Source of all values: a machine-learned model estimating the named method's output, not calculations or measurements. Some random noise has been added.

The separation energy per unit area (after relaxation, impurity kept on the side that minimizes the energy) that surrogate r2SCAN+rVV10 assigns to In(101) deposited over N impurities at 4.4e14 cm⁻² on NbB(010) (CrB structure) (remark: this method has passed no lab check, and failed one on pairs that react) is 1.4 J/m2.
Surrogate r2SCAN puts the work of separation for Sn(100) on Ti-ended Ti2GaC(0001) (211 MAX structure) with 1.0e15 Cl atoms per square centimetre between them (remark: not checked against measurements) at about 0.12 J/m².
Density functional theory with surrogate r2SCAN+rVV10 puts the work of adhesion (energy per area to part the interface into relaxed surfaces, leaving the impurity where the energy is lower) for TiAl(101)/X1 oxyorthosilicate-type La2SiO5(-101) with O at a coverage of 0.90 ML between film and substrate (remark: this method failed a lab check: a work of adhesion's change between two substrates) at about 1.1 J/m².
Next is Cd(0001) on B-ended CuAl2-type Ta2B(001) with O at an areal density of 5.0 nm^-2 between them (remark: not checked against measurements), where surrogate r2SCAN puts the relaxed film-substrate work of separation at 0.8 J/m².
Surrogate r2SCAN impurity-modified work of separation for Sr(111) bonded to Ta2C(01-11) (anti-CdI2 structure) with Ti at a dose of 3.6e14 cm^-2 in between (remark: not checked against measurements): 1.8 J/m2.
Property: film-substrate work of separation (including relaxation, with the impurity remaining on the surface where it is more stable); system: Sn(100) on B-ended aluminium diboride-type ScB2(11-21) with F at a coverage of 1/2 ML where the two meet (remark: not checked against measurements); surrogate r2SCAN value: 0.7 J/m2.
We consider Mo(110) bonded to Mo-ended Mo2B(001) (CuAl2 structure) with 1.3e15 atoms/cm² of Mn in between (remark: this method has passed no lab check, and failed one on pairs that react), for which the surrogate r2SCAN+rVV10 work of separation is 6.17 J/m2.
Surrogate r2SCAN predicts the interfacial work of separation for Ga(010) deposited over 9.8e14 P atoms per square centimetre on rutile-type MgF2(100) (remark: not checked against measurements) to be about 0.13 J/m².
Within surrogate r2SCAN, the work of separation after relaxation for the Mg(0001)/Hf-ended SrHfO3(101) (orthorhombic perovskite structure) boundary decorated with 9.8 Cr atoms per square nanometre (remark: not checked against measurements) comes to about 1.4 J/m2.
The table lists the surrogate r2SCAN relaxed work of separation for a film of K(110) on TaN-ended TaN(10-11) (tungsten carbide structure) with Mg at a dose of 3.2e14 cm^-2 at the interface (remark: not checked against measurements) as about 0.7 J/m².
